ML estimates for materials that may not exist:

## FeGe on O-terminated diamond(110)
ML-r2SCAN with HSE06 band edges results
remark: this method failed a lab check
n-type Schottky barrier: 3.7 eV

## W5Si3 contact on InAlAs2(001)
ML-r2SCAN with HSE06 band edges results
remark: this method failed a lab check
n-type Schottky barrier: 0.6 eV

## BePd contact on Cd2SeTe(001)
ML-r2SCAN with HSE06 band edges results
remark: this method failed a lab check
n-type Schottky barrier: 0.0 eV

## YGe contact on c-BN(001)
ML-r2SCAN with HSE06 band edges results
remark: this method failed a lab check
n-type Schottky barrier: 3.5 eV

## Ti3Pd5 on InAlAs2(110)
ML-r2SCAN with HSE06 band edges results
remark: this method failed a lab check
n-type Schottky barrier: 0.5 eV

## VCoSi contact on α-Ga2O3(0001)
ML-r2SCAN with HSE06 band edges results
remark: this method failed a lab check
n-type Schottky barrier: 0.5 eV

## ScIn3 contact on AlSb(110)
ML-r2SCAN with HSE06 band edges results
remark: this method failed a lab check
n-type Schottky barrier: 0.8 eV

## BaGe on 6H-SiC(0001)
ML-r2SCAN with HSE06 band edges results
remark: this method failed a lab check
n-type Schottky barrier: 0.6 eV

## ZrRh3 contact on AlN(0001)
ML-r2SCAN with HSE06 band edges results
remark: this method failed a lab check
n-type Schottky barrier: 3.1 eV

## Cu2As on In2AsP(001)
ML-r2SCAN with HSE06 band edges results
remark: this method failed a lab check
n-type Schottky barrier: 0.0 eV

## Pd2As on Si(110)
ML-r2SCAN with HSE06 band edges results
remark: this method failed a lab check
n-type Schottky barrier: 0.6 eV

## HfPt3 contact on AlN(10-10)
ML-r2SCAN with HSE06 band edges results
remark: this method failed a lab check
n-type Schottky barrier: 3.0 eV

## ZrIr2 contact on AlAs(110)
ML-r2SCAN with HSE06 band edges results
remark: this method failed a lab check
n-type Schottky barrier: 0.7 eV

## Er3Si5 contact on GaN(10-10)
ML-r2SCAN with HSE06 band edges results
remark: this method failed a lab check; 4f levels left out
n-type Schottky barrier: 0.7 eV

## Ru on diamond(111)
ML-r2SCAN with HSE06 band edges results
remark: this method failed a lab check
n-type Schottky barrier: 4.4 eV

## ScNi2Ga contact on InGaP2(001)
ML-r2SCAN with HSE06 band edges results
remark: this method failed a lab check
n-type Schottky barrier: 0.5 eV

## AuPb2 contact on AlSb(110)
ML-r2SCAN with HSE06 band edges results
remark: this method failed a lab check
n-type Schottky barrier: 1.1 eV

## WRh3 contact on AlN(0001)
ML-r2SCAN with HSE06 band edges results
remark: this method failed a lab check
n-type Schottky barrier: 3.3 eV

## Y contact on AlGaN2(0001)
ML-r2SCAN with HSE06 band edges results
remark: this method failed a lab check
n-type Schottky barrier: 1.0 eV

## YPt3 contact on O-terminated diamond(111)
ML-r2SCAN with HSE06 band edges results
remark: this method failed a lab check
n-type Schottky barrier: 4.3 eV

## ZrGa2 contact on ZnSe(001)
ML-r2SCAN with HSE06 band edges results
remark: this method failed a lab check
n-type Schottky barrier: 0.9 eV

## ScSi contact on AlGaN2(0001)
ML-r2SCAN with HSE06 band edges results
remark: this method failed a lab check
n-type Schottky barrier: 0.8 eV

## WGe2 contact on 3C-SiC(100)
ML-r2SCAN with HSE06 band edges results
remark: this method failed a lab check
n-type Schottky barrier: 0.5 eV

## BeAu contact on 3C-SiC(100)
ML-r2SCAN with HSE06 band edges results
remark: this method failed a lab check
n-type Schottky barrier: 0.5 eV

## YAu contact on ZnO(000-1)
ML-r2SCAN with HSE06 band edges results
remark: this method failed a lab check
n-type Schottky barrier: -0.1 eV

## Ti3AlC2 contact on c-BN(110)
ML-r2SCAN with HSE06 band edges results
remark: this method failed a lab check
n-type Schottky barrier: 3.2 eV

## VPt2 on CdS(0001)
ML-r2SCAN with HSE06 band edges results
remark: this method failed a lab check
n-type Schottky barrier: 0.1 eV

## WP2 contact on AlP(001)
ML-r2SCAN with HSE06 band edges results
remark: this method failed a lab check
n-type Schottky barrier: 0.7 eV

## Mg contact on O-terminated diamond(100)
ML-r2SCAN with HSE06 band edges results
remark: this method failed a lab check
n-type Schottky barrier: 4.1 eV

## YGa2 on N-terminated diamond(111)
ML-r2SCAN with HSE06 band edges results
remark: this method failed a lab check
n-type Schottky barrier: 1.1 eV

## ZrGa contact on H-terminated diamond(100)
ML-r2SCAN with HSE06 band edges results
remark: this method failed a lab check
n-type Schottky barrier: 4.7 eV

## ScSb on 3C-SiC(001)
ML-r2SCAN with HSE06 band edges results
remark: this method failed a lab check
n-type Schottky barrier: 0.4 eV